Rough figures, taken from calculations and perturbed at random.

Method: approximate HSE06 + spin-orbit coupling; property: band offset VBM(first layer) − VBM(second layer); structure: the interface of Al₀.₆₈₇₅In₀.₃₁₂₅N with Al₀.₈₁₂₅In₀.₁₈₇₅N on GaN(0001) (remark: this method failed a lab check: barrier for holes); value: about 0.40 eV.
The approximate HSE06 + spin-orbit coupling data give the band offset VBM(first layer) − VBM(second layer) for the interface of Sn₀.₀₉₃₇₅Si₀.₉₀₆₂₅ with Ge₀.₅₉₃₇₅Si₀.₄₀₆₂₅ on Si₀.₅Ge₀.₅(001) as about 0.05 eV.
Property: band offset VBM(first layer) − VBM(second layer); system: the interface of GaSb₀.₈₇₅As₀.₁₂₅ with AlSb on InAs(001); approximate HSE06 + spin-orbit coupling value: about 0.4 eV.
Applied to the interface of Sn₀.₀₉₃₇₅Si₀.₉₀₆₂₅ with Ge on Si(001), approximate HSE06 + spin-orbit coupling gives the band offset VBM(first layer) − VBM(second layer) as about -0.66 eV.
Going by approximate dielectric-dependent hybrid + spin-orbit coupling, the band offset VBM(first layer) − VBM(second layer) for the interface of Ba₀.₅Pb₀.₅Zr₀.₂₅Sn₀.₇₅O₃ with LaLuO₃ on Ba₀.₅Pb₀.₅Zr₀.₂₅Sn₀.₇₅O₃(001) should be about -0.5 eV.
Property: band offset VBM(first layer) − VBM(second layer); system: the interface of In₀.₄₃₇₅Ga₀.₅₆₂₅As₀.₅P₀.₅ with Al₀.₉₃₇₅In₀.₀₆₂₅As on InP(001); approximate HSE06 + spin-orbit coupling value: 0.18 eV.
The approximate dielectric-dependent hybrid + spin-orbit coupling number for the band offset VBM(first layer) − VBM(second layer) of the interface of β-Ga₀.₅Al₁.₅O₃ with β-Ga₁.₅Al₀.₅O₃ on β-Al₀.₅Ga₁.₅O₃(001) (remark: this method failed a lab check: barrier for holes) is about -0.19 eV.
If you need the band offset VBM(first layer) − VBM(second layer) for the interface of Ga₀.₅Al₀.₅As with Ga₀.₈₁₂₅In₀.₁₈₇₅P on GaAs(110), approximate HSE06 + spin-orbit coupling gives 0.0 eV.
For the interface of GaSb₀.₆₈₇₅P₀.₃₁₂₅ with AlSb₀.₅₆₂₅P₀.₄₃₇₅ on InP(001), we find the approximate HSE06 + spin-orbit coupling band offset VBM(first layer) − VBM(second layer) to be 0.7 eV.
